HfO₂–Ru₃Mo interface; ML-r²SCAN (remark: a learned potential made the glass); work of separation with slabs frozen at the interface geometry 2.2 J/m^2